Estimates, from a fitted model

For each compound: ML-estimated transverse sound velocity [km/s]; ML-estimated linear expansion coefficient [ppm/°C]; ML-estimated formation energy [eV/atom]
GeV4O8, 3.99 10.3 -2.44
I-4 Ag2MnGeSe4, 1.60 6.1 -0.40
ordered Rb2.5Na2.5As1.5P1.5Si, 2.08 25.6 -0.59
Fd-3m Mg0.27Ni1.73GeO4, 3.82 9.1 -1.77
F-43m Hf1.12Ir0.49Ni0.49Al0.9, 2.49 8.8 -0.79
Co2O3, 4.21 8.1 -1.27
P4/nmm CeCd0.658Mg0.042Sb2, 2.00 15.1 -0.85
F2, 1.38 44.1 -0.22
Cu2Ga0.1Ru0.9Se3, 1.88 10.7 -0.29
BaFeP2Se, 2.55 12.4 -1.04
AsRuTi, 3.10 10.2 -0.77
FeMnP0.86Si0.14, 3.61 13.1 -0.53
K2NiTeO12, 2.25 27.7 -0.75
LiBiSe2, 1.80 21.8 -0.73
BaLi2O2, 3.00 18.4 -2.39
Eu2S3, 2.32 13.8 -2.18
Ga11Y6LaO27, 3.78 7.8 -2.94
ZrSiMn, 3.88 10.5 -0.73
GaTm4LiS8, 2.47 11.0 -1.99
B2Se3 (diboron triselenide), 1.82 17.3 -0.23
Pt0.1Zn1.9B0.49Ge0.5Bi0.01, 2.57 14.8 -0.08
YSbCu, 2.69 13.7 -0.77
Ti2BS, 4.99 8.7 -1.25
Sc0.7Mg0.3, 3.36 13.7 -0.10
K2Ge2O5 (potassium digermanate) (Pnna), 2.55 15.1 -2.06
Ba2P2Zn, 2.26 14.1 -1.05
Fe8NbMn3, 3.34 11.0 -0.05
La1.5Ce0.5C2.949, 2.71 9.6 -0.37
HgSnTl2S4, 1.34 14.0 -0.39
Rb3Ag3H8C16N12, 1.56 27.3 0.15
P-6 Cu9Ru3Gd2P7, 2.73 13.0 -0.59
Pm-3n K8Zn14.13Cu3.87Sb28, 1.91 19.7 -0.26